Neural-network predictions for materials that may not exist.

We ran ML-r2SCAN meta-GGA on the CrMoO<sub>6</sub>(001) surface (Amm2, no. 38) (from the bulk band edges) and found that its ionization potential is 8.51 eV. We ran ML-r2SCAN+U on the AgCu<sub>3</sub>O<sub>2</sub>(0001) surface (R-3m, no. 166) and found that its ionization potential is 5.44 eV.